Calculated results with some random noise added

Calculations on a gallium–arsenic divacancy (V_Ga–V_As) in CuAu-type InGaAs2 (ordered alloy structure) with approximate HSE06 yield a transition level above valence band (0/-2) of 0.22 eV. With approximate HSE06, we obtain for a Si–O defect pair (Si_Ga–O_As) in GaAs a transition level below conduction band (+2/0) of 1.08 eV. Calculations on a Li–Ba defect pair (Li_i–Ba_Hf) in monoclinic HfO2 (P2_1/c) with approximate HSE06 (remark: at or just beyond a band edge in HSE06) yield a transition level below conduction band (-1/-3) of -0.55 eV. With approximate HSE06, we obtain for a F–As defect pair (F_i–As_N) in GaN (remark: As_N–F_i can rearrange into a lower defect; F_i can rearrange into a lower defect) a binding energy (positive if they attract) (Fermi level at mid-gap) of -0.11 eV. Calculations on an O–In defect pair (O_i–In_Si) in Si with approximate HSE06 yield a transition level above valence band (0/-1) of 0.54 eV. With approximate r2SCAN, we obtain for migration of the Al_Y–V_Y pair in bixbyite Y2O3 (3- charge state) a migration barrier (in all three dimensions) of 2.13 eV. Calculations on a S–Cu defect pair (S_O–Cu_Zn) in ZnO with approximate HSE06 (remark: Cu_Zn–S_O can rearrange into a lower defect) yield a binding energy (positive if they attract) (Cu_Zn(+1) + S_O(0) + h⁺ → Cu_Zn–S_O(+2)) of 1.15 eV. With approximate HSE06, we obtain for F on C's site next to a vacancy of C in 4H-SiC (P63mc) a binding energy (positive if they attract) (F_C(+1) + v_C(0) → F_C–v_C(+1)) of 1.66 eV. With approximate HSE06, we obtain for a Sn–Hf defect pair (Sn_Si–Hf_Si) in low quartz (SiO2) a binding energy (positive if they attract) (Hf_Si(0) + Sn_Si(0) + h⁺ → Hf_Si–Sn_Si(+1)) of 0.47 eV. With approximate HSE06, we obtain for Ga on Cd's site next to interstitial H in zinc-blende CdTe (F-43m) a binding energy (positive if they attract) (between neutral defects) of 1.11 eV. With approximate HSE06, we obtain for Si on Al's site next to Zr on Al's site in alpha-Al2O3 (R-3c) (remark: some electrons of Si_Al–Zr_Al(-3) may be the host's own; some electrons of Si_Al(-2) may be the host's own) a binding energy (positive if they attract) (Si_Al(-2) + Zr_Al(-1) → Si_Al–Zr_Al(-3)) of 1.22 eV. With approximate HSE06, we obtain for a Ti–Ca defect pair (Ti_Zr–Ca_Zr) in m-ZrO2 (remark: the host may rearrange around Ca_Zr–Ti_Zr(+1); a lower state of Ca_Zr–Ti_Zr(+1) may be missing; the host may rearrange around Ca_Zr–Ti_Zr(0)) a transition level above valence band (+1/0) of 1.3 eV. Calculations on N on P's site next to N on P's site in zinc-blende GaP (F-43m) with approximate HSE06 yield a binding energy (positive if they attract) (between neutral defects) of -0.22 eV. Calculations on a H–N defect pair (H_i–N_O) in A-La2O3 with approximate HSE06 (remark: the host may rearrange around N_O–H_i(+2)) yield a transition level above valence band (+2/0) of 1.54 eV. Calculations on In migration by the vacancy mechanism in Pt (Fm-3m) (fcc, on Pt's site, paired with a vacancy of Pt) with approximate r2SCAN yield a migration barrier (in all three dimensions) of 0.55 eV. With approximate HSE06, we obtain for an Y–Sc defect pair (Y_Zr–Sc_Hf) in monoclinic HfZrO4 (Pc) (ordered alloy structure) (remark: the host may rearrange around Sc_Hf–Y_Zr(+1)) a transition level above valence band (+1/0) of 0.94 eV.